Output of a DFT surrogate for real and hypothetical materials

* interface between YIr2 and 4H-SiC (000-1): ML-r²SCAN interface energy per unit area 1.21 J/m²
* Sr2V3O8 (C2/m): ML-r²SCAN+U (remark: without LO-TO splitting) maximum zone-center phonon frequency (no LO-TO splitting) 711 cm⁻¹
* Rb3CaTa2V3Cd3O17 (P1, #1): ML-HSE predicted band gap 2.84 eV
* Ba3Ag2SnCl5F10 (C2/m, #12): ML-r²SCAN high-frequency relative permittivity 3.97
* bilayer VSe3: ML-r²SCAN+rVV10 (remark: this method failed a lab check) work of separation W_sep 0.369 J/m²
* TmCu2Ge2 (I4/mmm, #139), migration of the Cu interstitial, path: the easiest: ML-r²SCAN on a learned potential's paths E_mig 0.28 eV
* La4Si2O7Se3 (I41/amd, #141), Zr incorporated on the La sublattice: ML-r²SCAN with HSE06 band edges (remark: further charges may be stable) (0/+) thermodynamic transition level above the valence band edge 2.17 eV
* YHf11O12 (R32, #155): ML-LDA bulk elastic modulus 223 GPa
* MgCrP2O8 (P21, #4): ML-HSE high-frequency relative permittivity 3.58
* glassy As22Ge31Se47: an ML model of a learned potential mass density 4.42 g/cm^3
* RbTlCdF4 (I4mm): ML-r²SCAN and HSE06 static k value 14.3
* a-Ba0.8La0.2O1.1 deposited on GaN: ML-r²SCAN with hybrid band edges (remark: a learned potential made the glass; this method failed a lab check) conduction band offset (barrier for electrons) 0.87 eV